Neural-network predictions for materials that may not exist (not simulated directly)

ML-r²SCAN+rVV10 run on Bi7SnGd7LiNa15Te30(010) (P21/c) finished: IP = 4.67 eV
ML-r²SCAN+rVV10 run on Ir2PtCs2S6(0001) (P-31m) finished: IP = 1.78 eV
ML-r2SCAN run on Co2Ge3S8(110) (P-4) finished: IP = 5.87 eV
ML-r2SCAN run on NaCaBr3 (R-3), (0001) surface finished: IP = 7.89 eV